monolayer BiOI on NbS2 was studied in ML-r²SCAN+rVV10, where its unrelaxed work of separation W_sep equals 0.25 J/m^2. Within ML-r²SCAN+rVV10, the SnO monolayer/Nb(100) interface is found to have an unrelaxed work of separation W_sep of 2.25 J/m^2. Within ML-r²SCAN+rVV10, the PdSe2 monolayer/Ru(11-20) interface is found to have an unrelaxed work of separation W_sep of 5.27 J/m^2. the MoSSe monolayer (S side down)/CoSi2(110) interface was studied in ML-r²SCAN+rVV10, where its unrelaxed work of separation W_sep equals 0.80 J/m^2. Within ML-r²SCAN+rVV10, the SnS2 monolayer/Sc(10-10) interface is found to have an unrelaxed work of separation W_sep of 8.81 J/m^2. the ZrS2 monolayer/TaN(100) interface was studied in ML-r²SCAN+rVV10, where its unrelaxed work of separation W_sep equals 2.10 J/m^2. the TiS3 monolayer/Au(110) interface was studied in ML-r²SCAN+rVV10, where its unrelaxed work of separation W_sep equals 0.79 J/m^2. the SnSe2 monolayer/Cu(110) interface was studied in ML-r²SCAN+rVV10, where its unrelaxed work of separation W_sep equals 3.69 J/m^2. Within ML-r²SCAN+rVV10, the BiOI monolayer/graphite interface is found to have an unrelaxed work of separation W_sep of 0.26 J/m^2. the GeS monolayer/Ta2Se interface was studied in ML-r²SCAN+rVV10, where its unrelaxed work of separation W_sep equals 0.33 J/m^2. Within ML-r²SCAN+rVV10, the MoSSe monolayer (Se side down)/ZrSiSe interface is found to have an unrelaxed work of separation W_sep of 0.30 J/m^2. monolayer GeS on Fe(100) was studied in ML-r²SCAN+rVV10, where its unrelaxed work of separation W_sep equals 3.58 J/m^2. Within ML-r²SCAN+rVV10, the α-In2Se3 monolayer (tetrahedral In down)/TaN(100) interface is found to have an unrelaxed work of separation W_sep of 2.85 J/m^2. Within ML-r²SCAN+rVV10, monolayer PtS2 on 1T-TaS2 is found to have an unrelaxed work of separation W_sep of 0.28 J/m^2. Within ML-r²SCAN+rVV10, the HfS2 monolayer/CuZn(110) interface is found to have an unrelaxed work of separation W_sep of 0.50 J/m^2. monolayer h-BN on Bi(0001) was studied in ML-r²SCAN+rVV10, where its unrelaxed work of separation W_sep equals 0.23 J/m^2. the PdSe2 monolayer/Ti2CCl2 interface was studied in ML-r²SCAN+rVV10, where its unrelaxed work of separation W_sep equals 0.22 J/m^2. Within ML-r²SCAN+rVV10, monolayer h-BN on Ga(010) is found to have an unrelaxed work of separation W_sep of 0.22 J/m^2. the GeS monolayer/Sn(101) interface was studied in ML-r²SCAN+rVV10, where its unrelaxed work of separation W_sep equals 0.46 J/m^2. the MoSSe monolayer (S side down)/Al(100) interface was studied in ML-r²SCAN+rVV10, where its unrelaxed work of separation W_sep equals 0.49 J/m^2. monolayer WSi2N4 on Sn(101) was studied in ML-r²SCAN+rVV10, where its unrelaxed work of separation W_sep equals 0.29 J/m^2. the TiS3 monolayer/PtTe interface was studied in ML-r²SCAN+rVV10, where its unrelaxed work of separation W_sep equals 0.34 J/m^2. Within ML-r²SCAN+rVV10, monolayer SnSe2 on V(110) is found to have an unrelaxed work of separation W_sep of 6.87 J/m^2. Within ML-r²SCAN+rVV10, the WSSe monolayer (S side down)/TaN(100) interface is found to have an unrelaxed work of separation W_sep of 1.47 J/m^2. Within ML-r²SCAN+rVV10, the WS2 monolayer/Hf(0001) interface is found to have an unrelaxed work of separation W_sep of 2.57 J/m^2. monolayer GeS on NiAl(110) was studied in ML-r²SCAN+rVV10, where its unrelaxed work of separation W_sep equals 1.31 J/m^2. Within ML-r²SCAN+rVV10, monolayer HfS2 on Ir(100) is found to have an unrelaxed work of separation W_sep of 2.03 J/m^2. the MoSi2N4 monolayer/IrTe2 interface was studied in ML-r²SCAN+rVV10, where its unrelaxed work of separation W_sep equals 0.29 J/m^2. Within ML-r²SCAN+rVV10, monolayer GaSe on Nb2CS2 is found to have an unrelaxed work of separation W_sep of 0.28 J/m^2. the Sb2Te3 monolayer/Td-WTe2 interface was studied in ML-r²SCAN+rVV10, where its unrelaxed work of separation W_sep equals 0.26 J/m^2. the antimonene monolayer/Os(0001) interface was studied in ML-r²SCAN+rVV10, where its unrelaxed work of separation W_sep equals 1.84 J/m^2. monolayer PbI2 on Ta(111) was studied in ML-r²SCAN+rVV10, where its unrelaxed work of separation W_sep equals 1.05 J/m^2.